Substitutional Zr on the Y site in yttrium scandate (P63cm) (in the growth regime where the defect forms most readily) was studied in ML-r2SCAN with HSE06 band edges (remark: further charges may be stable), where its E_form (EF at midgap) equals -1.49 eV.
W on Nb's site in BiNbO4 (P-1) (in the growth that favours it most) was studied in ML-r2SCAN with HSE06 band edges (remark: further charges may be stable), where its E_form (EF at midgap) equals -0.84 eV.
Within an ML model of the study of a defect (r2SCAN+rVV10, against HSE06's band edges), Ga in an interstitial position in Bi4SiSe7 (P-3m1) (remark: further charges may be stable) is found to have a formation energy of the defect with the Fermi level at mid-gap, under growth conditions that favour it of -0.09 eV.
A Te-on-Zn antisite in Zn4Te3S (Pmm2) (in the growth regime where the defect forms most readily) was studied in ML-r2SCAN+rVV10 with HSE06 band edges (remark: further charges may be stable), where its E_form (EF at midgap) equals 1.86 eV.